Surrogate-model predictions

With ML-predicted r2SCAN+rVV10, we obtain for P63/mmc Ru(0001) on P6/mmm FeSn(0001) a work of separation of 4.89 J/m².

With ML-predicted r2SCAN+rVV10, we obtain for MgPSe3(0001) on a 6H SiC(0001)A substrate a work of separation of 0.56 J/m².

With ML-predicted r2SCAN+rVV10, we obtain for LiI(100) on a BiSe2(100) substrate a work of separation of 0.3 J/m².

With ML-predicted r2SCAN+rVV10, we obtain for Pnnm RuSb2(010) on Pmn21 Cu2HgSiS4(110) a work of separation of 0.71 J/m².

With ML-predicted r2SCAN+rVV10, we obtain for a CuZn(110) coating on TiN(110) (remark: this method has passed no lab check, and failed one on pairs that react) a work of separation of 2.82 J/m².

Calculations on ZrTe3(10-1) on a MgPd(110) substrate with ML-predicted r2SCAN+rVV10 yield a work of separation of 1.55 J/m².

With ML-predicted r2SCAN+rVV10, we obtain for NiWO4(120) on a Bi2O2Se(112) substrate a work of separation of 0.79 J/m².

Calculations on V2C(010) on a TaGe2(0001) substrate with ML-predicted r2SCAN+rVV10 yield a work of separation of 4.18 J/m².

With ML-predicted r2SCAN+rVV10, we obtain for W2C(111) on a K2PdCl4(001) substrate (remark: this method failed a lab check: work of separation) a work of separation of 1.88 J/m².

With ML-predicted r2SCAN+rVV10, we obtain for Mo5Ge3(101) on a MgTiO3(01-12) substrate (remark: this method failed a lab check: work of separation) a work of separation of 1.74 J/m².

With ML-predicted r2SCAN+rVV10, we obtain for Al(111) on a Nb3Ge(110) substrate a work of separation of 4.22 J/m².

Calculations on Fm-3m Rb2S(110) on Pnma CaSnO3(001) with ML-predicted r2SCAN+rVV10 yield a work of separation of 0.91 J/m².

With ML-predicted r2SCAN+rVV10, we obtain for a Cu3Au(111) coating on β-gallia-type Al2O3(100) (remark: this method failed a lab check: a work of adhesion's change between two substrates) a work of separation of 0.61 J/m².

Calculations on VB(111) on a Nb2C(100) substrate with ML-predicted r2SCAN+rVV10 yield a work of separation of 3.8 J/m².

Calculations on C2/m HgCdO2(11-1) on I4/mmm Sr4P2O(001) with ML-predicted r2SCAN+rVV10 yield a work of separation of 1.37 J/m².

Calculations on TiGa3(101) on a CoF2(101) substrate with ML-predicted r2SCAN+rVV10 (remark: this method failed a lab check: work of separation) yield a work of separation of 1.34 J/m².